| Compound | Symmetry | System | Functional | Remark | Result |
|---|---|---|---|---|---|
| Al2CuNaS4 | Pc | F(S) center | ML-r2SCAN+rVV10 with HSE06 band edges | further charges may be stable | (+/0) thermodynamic transition level above the valence band edge 2.4 eV |
| Co(10-10)/single-layer PtS2 | - | - | ML-r2SCAN+rVV10 with HSE06 band edges | this method failed a lab check | n-type Schottky barrier 1.3 eV |
| Ni3Co9Al2Hf10 | P63/mmc | - | ML-r2SCAN | - | E_form -0.4 eV atom⁻¹ |
| film of DyH2(110) on rhombohedral GeTe(11-20) | - | - | ML-r2SCAN+rVV10 with HSE06 band edges | this method failed a lab check; 4f levels left out | n-type Schottky barrier 0.3 eV |
| BaBiO3(001)/SnS2(0001) interface | - | - | ML-r2SCAN+rVV10 with HSE06 band edges | - | valence band offset ΔEv (positive if lower in SnS2) 1.7 eV |
| In | I41/amd | dilute W solute | ML-r2SCAN | - | impurity solution energy relative to its pure element 3.1 eV |
| NbS4 | C2/c | F on S's site | ML-DD-RSH-CAM | further charges may be stable | (0/-) thermodynamic transition level above the valence band edge 0.6 eV |
| non-crystalline 83SnO2–17Al2O3 (mol%) | - | - | ML-r2SCAN+rVV10 | a learned potential made the glass | elastic modulus 142 GPa |
| Ta3C2As | Fm-3m | - | ML-r2SCAN | - | estimated VBM–CBM gap 0.0 eV |
| PdRhLa | C2/m | - | ML-r2SCAN | - | modulus of rigidity (G) 31 GPa |
| Zn4Al6MgP6S5 | P-1 | - | ML-HSE06 | - | electronic contribution to the dielectric constant 6.1 |
| TiN(001)/Al2O3(100) (β-gallia type) interface | - | - | ML-r2SCAN+rVV10 with HSE06 band edges | - | n-type Schottky barrier 1.5 eV |
| Lu3Si5 on diamond(111) | - | - | ML-r2SCAN with HSE06 band edges | this method failed a lab check | n-type Schottky barrier 4.2 eV |
| WFr2Cl6 | I4/mmm | - | ML-HSE06 | - | estimated VBM–CBM gap 1.4 eV |
| Au3Sn3Ag3Ga4In | C2/m | - | ML-r2SCAN | - | plasma frequency 5.7 eV |
| Zr3Tl6Zn2Ag6S14 | P-4m2 | - | ML-r2SCAN | - | average electron effective mass 0.7 m_0 |